Within ML-r2SCAN with HSE06 band edges, PdSb in contact with Si(001) (remark: this method failed a lab check) is found to have an electron barrier of 0.61 eV.

Within ML-r2SCAN with HSE06 band edges, Ti5Ge3 in contact with CdTe(110) (remark: this method failed a lab check) is found to have an electron barrier of -0.05 eV.

Within ML-r2SCAN with HSE06 band edges, RhTe in contact with Si(001), with segregated Ir (remark: this method failed a lab check) is found to have an electron barrier of 0.63 eV.

Within ML-r2SCAN with HSE06 band edges, PdCoO2 in contact with Si(001) (remark: this method failed a lab check) is found to have an electron barrier of 0.34 eV.

Within ML-r2SCAN with HSE06 band edges, Fe3Pt in contact with ZnS(110) (remark: this method failed a lab check) is found to have an electron barrier of 1.45 eV.

PtIn2 in contact with 3C-SiC(001) was studied in ML-r2SCAN with HSE06 band edges (remark: this method failed a lab check), where its electron barrier equals 0.77 eV.

HfIr3 in contact with InGaAs2(001) was studied in ML-r2SCAN with HSE06 band edges (remark: this method failed a lab check), where its electron barrier equals -0.03 eV.

VIr3 on InGaP2(001) was studied in ML-r2SCAN with HSE06 band edges (remark: this method failed a lab check), where its electron barrier equals 0.77 eV.

Within ML-r2SCAN with HSE06 band edges, YB2 on SiGe(001) (remark: this method failed a lab check) is found to have an electron barrier of 0.52 eV.

VPt2 in contact with ZnO(000-1) was studied in ML-r2SCAN with HSE06 band edges (remark: this method failed a lab check), where its electron barrier equals 0.25 eV.

Within ML-r2SCAN with HSE06 band edges, ScZn in contact with AlGaN2(0001) (remark: this method failed a lab check) is found to have an electron barrier of 1.24 eV.

Within ML-r2SCAN with HSE06 band edges, Ti2Cu3 in contact with Si(111) (remark: this method failed a lab check) is found to have an electron barrier of 0.33 eV.